Estimated by a model fitted to DFT

estimated DFT-HSE06 predicts that Nb on Zr's site next to Zn on Zr's site in monoclinic ZrO2 (P21/c) has a binding energy E<sub>b</sub> (positive means attraction) for Fermi energy at the conduction band edge of -0.23 eV.

estimated DFT-HSE06 gives scandium replacing hafnium complexed with silicon replacing hafnium in monoclinic HfO<sub>2</sub> (remark: shallow levels aren't counted) a double acceptor level (1-/2-) above E<sub>v</sub> of 4.89 eV.